Estimates, from a fitted model

Columns: ML-estimated indentation hardness [GPa]; ML-estimated highest Raman-active frequency [cm^-1]
NiNbTaTiZrC5, 17.9 770
CaO$_6$, 1.86 1354
TaB$_{12}$, 27.6 1107
GdTi$_2$, 2.06 216
Ti$_{0.86}$W$_{0.14}$C, 32.4 715
Y$_{1.6}$Pr$_{0.4}$Ge$_{1.9}$Li, 4.73 311
Sc5Ni4, 4.84 270
Ce$_3$Nb$_4$Ti$_3$PO$_{23}$, 7.4 969
Ti2Al0.93Sn0.07C, 5.0 642
Cu$_{1.1}$Pt$_{0.6142}$Co$_{0.2158}$Pd$_{0.14}$Bi$_{0.97}$S$_{2.96}$, 1.58 351
cubic BaBr$_6$ [Pm$\bar{3}$m, cubic], 0.461 228
Sm3Sc5O12 [Ia-3d], 11.3 701
Ta$_6$Gd$_{0.28}$Fe$_{6.72}$, 14.2 339
Na$_4$SiN$_3$, 3.97 935
Ca$_2$V$_{10}$NiH$_{32}$O$_{44}$, 2.67 2741
Zr$_{0.05}$Hf$_{0.95}$Si$_2$, 10.0 432
Zr$_5$AuAl$_3$, 7.3 365
HfFe$_6$Ni$_6$, 4.36 317
AsSnIr, 8.1 253
Li$_2$CdSi, 2.95 391
Lu$_{0.9}$Fe$_6$Sn$_{1.8}$Ge$_{4.2}$, 7.1 314
CaDyCuS$_3$, 2.89 303
Nb$_{0.97}$Rh$_{0.03}$, 1.48 229
tetragonal NaN [I4$_1$/acd, tetragonal], 1.50 1317
DyOs4Sn12, 3.90 221
HfGa$_{12}$, 2.82 224
hexagonal Zr$_{0.89}$Ti$_{0.11}$ [P6/mmm, hexagonal], 2.56 202
YGa$_3$CuS$_4$, 3.37 369
NiPW, 9.7 430
As0.99Sb0.01, 1.27 254
ZnS0.96Se0.04, 2.00 319
Tb$_4$RuCd, 2.48 188